Estimated by a model fitted to DFT

Within estimated HSE06, the 1NN complex of S occupying one O site with Mn on the Hf sublattice in monoclinic HfO2 is found to have a binding energy when E_F lies at the conduction band's bottom of 1 eV. Within ML-predicted HSE06, the F_C-Sr_C complex in 4H-SiC (remark: shallow levels aren't counted) is found to have an energy of the +2/+1 transition above the valence band top of 0.9 eV. Within ML-predicted HSE06, a single Sr atom replacing Zr as a nearest neighbour of the Ti_Zr substitutional defect in HfZrO4 (Pc) (an ordered alloy) (remark: shallow levels aren't counted) is found to have a ε(+1/0) − E_V of 0.61 eV.